Surrogate-model predictions

At the ML-estimated DFT (r2SCAN) level, interstitial vanadium diffusion in BAs in #216 (zinc-blende, 1- charge state) shows a migration barrier of 2.31 eV.

According to ML-estimated DFT (r2SCAN), B<sub>i</sub> migration in GeO<sub>2</sub> in #152 (α-quartz, 1- charge state) has a migration barrier of 2.01 eV.